Estimates from a network trained on simulations for materials that may not exist (not calculations)

ML-r2SCAN+rVV10 predicts that hexagonal AlN(101̄0) with a tetragonal CuAlSe₂(110) overlayer has a shortest nearest-neighbor distance across the interface of 1.86 angstrom.
ML-r2SCAN+rVV10 gives PuBr3-type DyCl₃(001) with a cubic BaZrO₃(110) overlayer a shortest nearest-neighbor distance across the interface of 2.14 angstrom.
ML-r2SCAN+rVV10 predicts that Fm-3m Ni(110) on Pm-3m SrTiO3(100) has a shortest nearest-neighbor distance across the interface of 1.91 angstrom.
ML-r2SCAN+rVV10 gives monoclinic Bi₂Se₃O₁₀(110) with a tetragonal Sn(110) overlayer a shortest nearest-neighbor distance across the interface of 2.20 angstrom.
ML-r2SCAN+rVV10 gives orthorhombic Zr₃AlN(001) with a cubic VN(100) overlayer a shortest nearest-neighbor distance across the interface of 2.10 angstrom.
ML-r2SCAN+rVV10 predicts that Fm-3m Th(111) on P-6m2 WC(10-10) has a shortest nearest-neighbor distance across the interface of 2.37 angstrom.
ML-r2SCAN+rVV10 gives orthorhombic Cd₂GeAs₄(001) with a hexagonal MoS₂(0001) overlayer a shortest nearest-neighbor distance across the interface of 3.04 angstrom.
ML-r2SCAN+rVV10 gives cubic InP(110) with an orthorhombic PtF₄(010) overlayer a shortest nearest-neighbor distance across the interface of 1.89 angstrom.
ML-r2SCAN+rVV10 gives cubic CsBr(110) with an orthorhombic Bi₂SiO₅(100) overlayer a shortest nearest-neighbor distance across the interface of 2.87 angstrom.
ML-r2SCAN+rVV10 gives orthorhombic Ba₂PdF₆(100) with a SiO₂(110) (I4̄2d) overlayer a shortest nearest-neighbor distance across the interface of 1.62 angstrom.
ML-r2SCAN+rVV10 predicts that cubic CdSe(110) with an AlB2-type ThNi₂(101̄0) overlayer has a shortest nearest-neighbor distance across the interface of 2.35 angstrom.
ML-r2SCAN+rVV10 predicts that tetragonal TiAl(101) with a cubic LaB₆(111) overlayer has a shortest nearest-neighbor distance across the interface of 2.20 angstrom.
ML-r2SCAN+rVV10 predicts that cubic ZnS(111)B with a tetragonal TiAl(110) overlayer, coincidence cell 2 has a shortest nearest-neighbor distance across the interface of 2.38 angstrom.
ML-r2SCAN+rVV10 gives monoclinic VS₄(111̄) with a cubic Fe(110) overlayer a shortest nearest-neighbor distance across the interface of 2.16 angstrom.
ML-r2SCAN+rVV10 predicts that cubic Pd₃Sn(111) with an α-Al(111) overlayer has a shortest nearest-neighbor distance across the interface of 2.47 angstrom.
ML-r2SCAN+rVV10 gives orthorhombic NaAlF₄(010) with a B35 CoSn(0001) overlayer a shortest nearest-neighbor distance across the interface of 2.98 angstrom.